{"formula": "orthorhombic La2CoRu2", "sg": "Immm", "xc": "ML-DFT (r2SCAN)", "elastic constant (C44) [GPa]": 7.2}